Approximate values from a learned model for materials that may not exist (not simulated directly).

formula & symmetry & functional & atomization energy per atom [eV per atom] \\
\hline
MgP15 & P-1 & ML-r²SCAN+rVV10 & 3.47 \\
rhombohedral MnBeI₂ & #160 & ML-r²SCAN+rVV10 & 2.99 \\
monoclinic Rb₂HfTe₂Se & #15 & ML-r²SCAN+rVV10 & 3.98 \\
tetragonal Ba₂GaAl & #113 & ML-r2SCAN & 2.96 \\